Crystal; Space group; System; Functional; Remark; Result
Mg3 Sc1; P63/mmc; -; ML-r2SCAN; -; resistivity at 300 K 18.3 μΩ cm
a-Y0.74Ti0.14Si0.12O1.63; -; -; ML-r2SCAN with HSE06's shift; "a learned potential made the glass; this method failed a lab check"; predicted Tauc gap 4.63 eV
Ba5O5H; Cm; -; ML-r2SCAN; -; electronic permittivity by r2SCAN 4.10
Y2Al2Ge; Cmcm; (113) surface; ML-r2SCAN; -; surface energy 1.18 J/m²
Bi1 Se2 Tl1; P4/mmm; -; ML-r2SCAN+rVV10; -; shear modulus 21.3 GPa
O13 Pb4 Sb2 Si2; P1; -; ML-HSE06; -; predicted band gap 3.48 eV
Cu2 Mo3 Se4; P-1; (010) surface plane; ML-r2SCAN; -; work function 5.10 eV
F5 Fr1 Na1 Nb1 Se1; C2/m; -; ML-r2SCAN; -; static permittivity 6.38
Au8 Bi1 In2; P-1; -; ML-r2SCAN, quasi-harmonic to first order; -; mean linear thermal expansion at 300 K by r2SCAN 19.8 10⁻⁶/K
Mg2Ti3O8; P63mc; -; ML-r2SCAN+U; -; mean linear thermal expansion at 300 K 8.3 ppm/K
Hg2 In1 Li1 Te4; I-42m; V_Te^{0}, Te-rich; ML-r2SCAN+rVV10; -; defect formation energy 1.74 eV
amorphous SiO2/HfO2 with an oxide layer of 50% Ag and 50% Nb; -; -; ML-r2SCAN; "a learned potential made the glass; this method failed a lab check; the HfO2 is largely crystalline"; threshold shift -0.636 V
amorphous HfSiO4–crystalline Pt3MoC4 interface; -; -; ML-r2SCAN; "a learned potential made the glass; this method failed a lab check"; effective work function 4.92 eV
cubic TiC(100)/monoclinic PbTi3O7(100) contact; -; -; ML-r2SCAN+rVV10 with HSE06 band edges; this method failed a lab check; electron barrier 1.17 eV
Be1 Rb1 Sb1; Pnma; -; ML-r2SCAN+rVV10; -; hole mass 0.56 m_e
β-Al0.75In0.5Ga0.75O3/β-AlGaO3 heterostructure, pseudomorphic on β-Al0.25Ga1.75O3(001); -; -; an ML model of a dielectric-dependent hybrid+SOC; this method failed a lab check; electron barrier from the first layer into the second 0.89 eV
As1 Br1 Ca3 I2; C2/c; -; ML-r2SCAN+rVV10; without LO-TO splitting; top optical phonon 242 cm⁻¹
Dy1 Ge1 Sn1; Cmcm; (041) surface plane; ML-r2SCAN+rVV10; -; surface energy 1.07 J/m²
Cl6 Hg3 U1; C2/c; -; ML-r2SCAN+rVV10; -; bulk modulus 15.2 GPa
Hf2 Li12 Mg3 N18 Zr7; Cm; -; ML-r2SCAN; -; shear modulus 120 GPa
MgZr3N4; Pm-3m; neutral N vacancy, N-rich; ML-r2SCAN; -; defect formation energy 3.89 eV
Br7 Ce3 S1; P3m1; Te_Br; ML-HSE06; further charges may be stable; transition level above valence band (0/-1) 1.59 eV
Hf4 O11 Y2; P21/m; -; ML-r2SCAN; -; energy of formation -3.81 eV per atom
F-43m YNiBi(110) on P4/nmm LaOF(100); -; -; ML-r2SCAN+rVV10 with HSE06 band edges; -; valence offset (film less substrate) 4.34 eV
Ge0.5Si0.5/In0.1875Al0.125Ga0.6875Sb heterostructure, pseudomorphic on InP(110); -; -; ML-HSE06+SOC; this method failed a lab check; electron barrier from the first layer into the second 0.55 eV
Ir1 Li1 Mg1 Pd1 S4; Pc; (110) surface plane; ML-r2SCAN; -; surface energy 0.67 J/m²
Au2GeO4; C2/c; -; ML-HSE06; -; predicted band gap 1.50 eV
Cr3VC4; Cmmm; (201) surface; ML-r2SCAN; -; work function 4.47 eV
amorphous Sm0.7Sn0.3O1.65/ML MoS2 interface; -; -; ML-r2SCAN with hybrid band edges; "a learned potential made the glass; this method failed a lab check; 4f levels left out"; electron barrier 2.14 eV
Nb2 S9; P-1; H_i; ML-HSE06; further charges may be stable; transition level above valence band (0/-1) 0.62 eV
Ca1 Cr1 La1 O6 Ti1; C2; (30-1) surface plane, from the bulk band edges; ML-HSE06; -; ionization potential 6.38 eV
Mn; Im-3m; single cobalt impurity atom; ML-r2SCAN; -; heat of solution from its element -0.17 eV